Surrogate-model predictions

crystal, symmetry, case, functional, remark, result
CdTe (cadmium telluride), -, Cl_Te–Co_i pair, surrogate HSE06, shallow levels aren't counted, transition level (2+/0) above Ev 1.39 eV
anatase TiO2, I41/amd, C on Ti's site next to Ge on Ti's site, surrogate HSE06, -, association energy (> 0 is attractive) for neutral pair from neutral constituents 0.25 eV